| compound | method | remark | W_sep [J m-2] |
|---|---|---|---|
| P63/mmc AuSn(0001) on P-31m Ta2N(0001), fit 4 | ML-r²SCAN+rVV10 | this method failed a lab check | 3.45 |